Machine-learning estimates, not calculations

c-Si, nickel atom at an interstitial site beside palladium at a silicon site by surrogate HSE06 → Fermi-level-dependent binding energy at the valence band's top 0.36 eV
zinc-blende SiGe, Nb_Si-Sb_Si pair, an ordered alloy by surrogate HSE06 → binding energy of the pair in charge state +2 -0.21 eV
α-quartz GeO2, Sb_Ge-Y_Ge complex by ML-estimated HSE06 → binding energy of the complex formed via Sb_Ge(+1) + Y_Ge(0) → Sb_Ge–Y_Ge(+1) 0.4 eV
monoclinic HfO2 in P21/c, Ba on Hf's site next to a vacancy of Hf by surrogate HSE06 → binding energy when E_F lies at mid-gap -0.05 eV
wurtzite GaN in P63mc, vacancy of N next to interstitial C by ML-HSE06 → binding energy evaluated at the valence band's top -0.27 eV
θ-Al2O3 in C2/m, La substituting for Al next to interstitial Ni by ML-estimated HSE06 → charge-neutral pair binding energy 0.35 eV
β-Si3N4, nearest-neighbour pair of the B-on-Si substitution and a single As atom replacing Si by estimated HSE06 → neutral-state association energy 4 eV
α-quartz SiO2, 1NN complex of a single Si interstitial with Re occupying one Si site by ML-estimated HSE06 → binding energy (attraction positive) for Re_Si(0) + Si_i(0) → Re_Si–Si_i(0) 2.47 eV
wurtzite ZnO, C substituting for Zn adjacent to F substituting for O by ML-HSE06 → binding energy (positive if they attract) (between neutral defects) 0.95 eV
β-Ga2O3, Mg occupying one Ga site in the first coordination shell of substitutional Na on the Ga site by ML-estimated HSE06 → binding energy of the complex formed via Mg_Ga(-1) + Na_Ga(-2) → Mg_Ga–Na_Ga(-3) -0.87 eV
wurtzite AlN, one Re atom in place of a host Al atom paired with Y at a site normally held by Al at nearest-neighbour distance by estimated HSE06 → binding energy (positive if they attract) (between neutral defects) 0.28 eV
4H-SiC, nearest-neighbour pair of substitutional N on the Si site and a single Mg atom replacing Si by estimated HSE06 → binding energy for E_F pinned at the valence band's top 0.69 eV
HfSiO4 in I41/amd, Zr-on-Si substitution immediately neighbouring Hf at a site normally held by O by estimated HSE06 → binding energy (attraction positive) for Hf_O(-2) + Zr_Si(0) → Hf_O–Zr_Si(-2) 1.11 eV
rutile SnO2, Si on Sn's site next to interstitial H by surrogate HSE06 → pair binding energy for a Fermi level at the conduction band's bottom 0.49 eV
bixbyite In2O3, Sn substituting for In paired with substitutional Sr on the In site at nearest-neighbour distance by ML-estimated HSE06 → fixed-charge binding energy for Sn_In(+1) + Sr_In(-1) → Sn_In–Sr_In(0) 0.47 eV
zinc-blende InP, C on In's site next to interstitial Co by ML-HSE06 → neutral-state association energy 1.33 eV
ZrSiO4 in I41/amd, complex of Lu replacing a Zr atom and Ta at a Si site by surrogate HSE06 → binding energy (positive if they attract) (Lu_Zr(0) + Ta_Si(+1) → Lu_Zr–Ta_Si(+1)) 0.19 eV
InGaZnO4 in P2/m, substitutional Ag on the Zn site next to a single Al atom replacing In, an ordered alloy by ML-estimated HSE06 → equilibrium binding energy at the conduction band's bottom 0.14 eV
C in Fd-3m, interstitial Na atom next to one Na atom in an interstitial position by ML-predicted HSE06 → binding energy with pair and constituents neutral 0.79 eV
monoclinic ZrO2, Mn substituting for Zr paired with a H interstitial by surrogate HSE06 → stabilization energy of the pair in Mn_Zr(-2) + H_i(-1) → Mn_Zr–H_i(-3) -0.28 eV
bulk hexagonal BN, Ga on N's site next to a vacancy of N by surrogate HSE06 → neutral binding energy 2.59 eV